Li17Si24Rh17 (#42) by ML-r²SCAN => formation energy -0.66 eV atom⁻¹
interface between largely disordered TiZn and a-HfO2, interfacial oxygen 2 nm⁻² by ML-r²SCAN (remark: a learned potential made the glass) => unrelaxed work of adhesion 3.60 J/m^2
Ta4Al (#87), (100) slab by ML-r²SCAN => work function 4.00 eV
Cs2SrPu2O7 (#143) by ML-HSE => high-frequency dielectric constant 3.83
Ba3NiTa2O9 (#164), (01-12) slab by ML-r²SCAN => VBM depth below vacuum 5.34 eV
MoRe6Os (P-6m2), (11-20) surface by ML-r²SCAN => work function 4.62 eV
Ba5Ga2Si3Sb6As (#19), (011) slab, from the bulk band edges by ML-HSE => VBM depth below vacuum 3.91 eV
Nb2CrFePt2 (#123) by ML-r²SCAN, quasi-harmonic to first order => r²SCAN orientation-averaged coefficient of linear thermal expansion at 300 K 8.6 ×10⁻⁶ K⁻¹